Surrogate-model predictions

When the Zn_Al substitutional defect with Nb substituting for Al as its nearest neighbour in α-Al2O3 is calculated with ML-HSE06 (remark: shallow levels aren't counted), the +2/+1 thermodynamic level (from VBM) is 0.11 eV.
We ran surrogate HSE06 on the Sb_Sn-Y_Sn complex in rutile SnO2 (remark: shallow levels aren't counted) and found that its thermodynamic +1/0 level above the valence band is 0.41 eV.
We ran ML-HSE06 on the B_Hf-Be_i pair in monoclinic HfO2 (P21/c) (remark: shallow levels aren't counted) and found that its transition level above valence band (+1/-1) is 4.34 eV.
When the Sb-on-C substitution directly beside Se at a site normally held by C in diamond is calculated with ML-estimated HSE06 (remark: shallow levels aren't counted), the transition level above valence band (+1/0) is 4.63 eV.
When an extra, interstitial O atom beside P substituting for O in baddeleyite (ZrO2) is calculated with ML-predicted HSE06 (remark: shallow levels aren't counted), the transition level above valence band (+7/+5) is 0.6 eV.
We ran ML-estimated HSE06 on a complex of the Sb-on-B substitution and In occupying one B site at nearest-neighbour separation in h-BN (remark: shallow levels aren't counted) and found that its ε(0/-1) referenced to the valence band edge is 4.76 eV.
We ran ML-estimated HSE06 on W on the Ga site beside substitutional Fe on the Ga sublattice in crystalline InGaZnO4, with Ga and Zn ordered in rows (remark: shallow levels aren't counted) and found that its +3/+2 thermodynamic level (from VBM) is 1.55 eV.
When Ti at a site normally held by C immediately neighbouring Lu substituting for C in 4H-SiC is calculated with estimated HSE06 (remark: shallow levels aren't counted), the E(0/-1) − E_VBM is 2.29 eV.
We ran ML-estimated HSE06 on one Si atom in place of a host Zn atom paired with B at a site normally held by Zn at nearest-neighbour distance in zinc-blende ZnSe (remark: shallow levels aren't counted) and found that its transition level for +3/+1 relative to the VBM is 1.54 eV.
When Na replacing a Cd atom next to Si on the Te site in zinc-blende CdTe is calculated with ML-predicted HSE06 (remark: shallow levels aren't counted), the transition level above valence band (+1/-1) is 0.38 eV.
We ran ML-HSE06 on the nearest-neighbour pair of substitutional Mg on the Zr site and the H_i defect in HfZrO4 (Pc) (an ordered alloy) (remark: shallow levels aren't counted) and found that its transition level above valence band (+2/+1) is 0.49 eV.
We ran ML-HSE06 on a complex of a lithium interstitial and a manganese interstitial in wurtzite ZnO (remark: shallow levels aren't counted) and found that its energy of the +3/+2 transition above the valence band top is 1.08 eV.
We ran ML-HSE06 on one P atom in place of a host O atom and a vacant O site side by side in hexagonal La2O3 (remark: shallow levels aren't counted) and found that its transition level for +1/0 relative to the VBM is 4.12 eV.
We ran ML-estimated HSE06 on the nearest-neighbour configuration of interstitial O and substitutional Nb on the Ga site in β-Ga2O3 (remark: shallow levels aren't counted) and found that its thermodynamic 0/-1 level above the valence band is 3.65 eV.
We ran ML-predicted HSE06 on interstitial H paired with an extra, interstitial Ni atom in rock-salt MgO (remark: shallow levels aren't counted) and found that its ε(+2/+1) above the valence band maximum is 3.13 eV.
When a vanadium interstitial defect next to F on the O site in rutile germanium(IV) oxide (P4<sub>2</sub>/mnm) is calculated with ML-DFT-HSE06 (remark: shallow levels aren't counted), the transition level above valence band (+3/+2) is 2.33 eV.